Estimates, from a fitted model

For each compound: ML-estimated thermal conductivity κ [W m⁻¹ K⁻¹]; ML-estimated incompressibility [gigapascals]; ML-estimated enthalpy of formation [eV atom⁻¹]; ML-estimated atomic volume [Å^3]
ZnFeAs2 = 3.0 88 -0.22 16.71
Zn0.92Be0.08Te = 5.8 53 -0.59 27.5
Ca1.5Dy2.5Bi3 = 2.1 51 -1.00 30.3
AgTeBiO = 0.61 67 -0.60 21.3
Sm2Hf2O7 = 2.0 175 -3.84 13.51
VReOF10 = 1.0 13.2 -2.35 14.54
Y(GaO2)3 = 6.7 164 -2.69 11.49
MgV3 = 12 113 0.08 15.50
Ba3GaSb3 = 0.9 30.6 -1.03 37.5
Cs3AgS2 = 0.62 16.7 -1.08 39.3
NaCdB3O6 = 2.5 52 -2.39 11.22
monoclinic AlP2Se2 (P21/c) = 3.5 20.6 -0.57 24.5
Hf3Pd3Sb4 = 2.3 120 -0.75 19.95
Pnma BaZrSe3 = 0.9 61 -1.90 27.6
CuCo0.66Sn1.34S4 = 1.2 70 -0.54 19.29
BiRu = 10 112 0.17 20.7
Mg2Si0.61Ge0.39 = 4.0 54 -0.29 21.4
monoclinic NbPbO4 (C2/m) = 1.6 120 -2.19 13.92
SmHMoO5 = 1.7 76 -2.50 12.72
Cu0.88Ag0.1Ni0.06In0.94Te2 = 2.1 42.0 -0.30 29.5
Fe2(SO3)3 = 2.8 41.0 -1.49 12.93
CsGd(WO4)2 = 2.5 88 -2.69 14.64
B3As2P = 290 157 -0.33 12.92
BaNi0.9Co0.1Ge = 1.3 48.5 -0.54 24.6